Machine-learning estimates, not calculations

With ML-HSE06 hybrid DFT, we obtain for a Na-for-Al substitution paired with interstitial Mn in theta-Al$_2$O$_3$ (remark: shallow levels aren't counted) a transition level above valence band (-1/-2) of 5.55 eV.

Calculations on Hf on Ce's site next to W on Ce's site in ceria (CeO2) [Fm-3m] with ML-HSE06 hybrid DFT (remark: shallow levels aren't counted) yield a transition level above valence band (+2/+1) of 2.8 eV.

With ML-HSE06 hybrid DFT, we obtain for a C-for-O substitution paired with a Ga-site vacancy in monoclinic Ga$_2$O$_3$ (remark: shallow levels aren't counted) a transition level above valence band (+3/+1) of 2.51 eV.

Calculations on interstitial Be paired with interstitial N in C [Fd$\bar{3}$m] with estimated HSE06 hybrid DFT (remark: shallow levels aren't counted) yield a transition level above valence band (+1/0) of 1.91 eV.